# Neural-network predictions for real and hypothetical materials (not first-principles results)

Task: estimate the ML-r2SCAN+U result for MnV2TeO7 [P-1, triclinic].
Answer: largest site-resolved magnetic moment 4 μ_B

Q: What does ML-r2SCAN+U give for Mn2AlNi3Bi4O15 [Cm, monoclinic]?
A: The largest site-resolved magnetic moment is 2.7 μ_B.

Q: What does ML-r2SCAN give for Y2Ir3Ge [Immm, orthorhombic]?
A: The largest site-resolved magnetic moment is 0.19 μ_B.

Task: estimate the ML-r2SCAN+U+rVV10 result for Ni6GeO8 [Fm-3m].
Answer: largest site-resolved magnetic moment 1.7 μ_B

Q: What does ML-r2SCAN give for Y4Er2Cd3Ni6 [I4/m, tetragonal] (remark: 4f moments left out)?
A: The largest site-resolved magnetic moment is 0.13 μ_B.

Q: What does ML-r2SCAN+U give for Ce2Cl5F2 [Cmmm]?
A: The largest site-resolved magnetic moment is 0.7 μ_B.

Q: What does ML-r2SCAN give for RaMg2Fe2Co2O10 [P4_122, tetragonal]?
A: The largest site-resolved magnetic moment is 3.6 μ_B.

Task: estimate the ML-r2SCAN+U result for HgVTe3O12 [P2/c, monoclinic].
Answer: largest site-resolved magnetic moment 0.8 μ_B

Task: estimate the ML-r2SCAN+rVV10 result for Bi7MoPS10 [P63/mmc].
Answer: largest site-resolved magnetic moment 2.0 μ_B

Task: estimate the ML-r2SCAN result for OY3CoPd11 [Amm2].
Answer: largest site-resolved magnetic moment 2.1 μ_B

Task: estimate the ML-r2SCAN+U result for Mo3O8 [C2/m, monoclinic].
Answer: largest site-resolved magnetic moment 0.6 μ_B

Task: estimate the ML-r2SCAN result for W2CuC [P4/nmm].
Answer: largest site-resolved magnetic moment 0.20 μ_B